Q: What does ML-r2SCAN+D3 give for As48Te40S12 glass (remark: a learned potential made the glass)?
A: The energy of formation (E_form) is 0.09 eV atom⁻¹.

Q: What does ML-r²SCAN give for (Al2O3)0.84(Ta2O5)0.12(Sc2O3)0.04 glass (remark: a learned potential made the glass)?
A: The energy of formation (E_form) is -3.11 eV atom⁻¹.

Q: What does ML-r²SCAN give for amorphous Si40Al30Y30 oxynitride with 11% N (remark: a learned potential made the glass)?
A: The energy of formation (E_form) is -3.03 eV atom⁻¹.

Q: What does ML-r²SCAN give for amorphous Si69Ta31 oxide (remark: a learned potential made the glass)?
A: The energy of formation (E_form) is -2.93 eV atom⁻¹.